Estimates, from a fitted model

# ML-estimated fundamental gap [electron-volts]; ML-estimated heat conductivity [W/(m K)]; ML-estimated maximum zone-centre phonon frequency [cm⁻¹]; ML-estimated θ_D [K]
CuBiSeCl2: 1.19 0.82 255 192
CuAs2: 0.99 12.7 268 296
Li2HfIrO6: 1.14 3.95 816 442
Nb2Bi2NiO9: 2.62 1.34 873 367
Cs6CdS4: 2.99 0.57 239 129
TaCoPS2: 0.37 6.4 480 362
Ta0.6Nb1.4ZnS6: 1.13 2.52 449 263
Zn2Ta2O7: 3.97 2.36 910 405
CaZn3Pt4O12 [Im-3, #204]: 1.80 5.1 660 398
CdCu2SiO4: 2.08 2.26 944 341
Ca1.75Eu0.001Mg0.249Si2O6: 7.44 3.02 1085 611
Cs0.4Na1.6CdGe2O6: 3.70 2.06 869 338
Mg0.9Sn0.1O [Fm-3m]: 5.89 6.3 590 759
Bi5Li4PbS11: 0.93 0.66 339 221
ZnAgPS3: 2.65 0.86 531 253
CaFe0.38Ni0.62O3: 0.64 2.81 637 506
RbCeCdS3: 2.62 1.20 314 210
PrNO4: 4.21 2.32 1337 349
SrZrS1.32Se1.68: 1.60 1.28 335 263
LiTbS0.15Se1.85: 2.47 1.53 287 251
Pb3PO5F: 3.90 0.93 1033 218
Ba0.8Sc0.2RuO3: 0.22 1.57 689 382
Zn0.33Mg0.67Ga2O4: 4.95 8.4 739 583
RbAuCl3: 1.70 0.79 320 134
Sr2LuMoO6 [P21/c, #14]: 0.97 2.39 783 434
CuS2Cl: 2.06 1.91 429 231
ZnSnTeO6: 3.40 6.9 724 435
Tl0.9In0.63Sn0.37Se2: 1.44 0.414 225 147
Co2V4(TeO6)3: 1.87 1.71 926 383
Cs(GaSe)2: 2.21 1.07 287 163
Li4.8Ag0.2GaSe4: 3.01 1.95 406 283
Sr10YbNb5O24: 3.96 1.99 823 422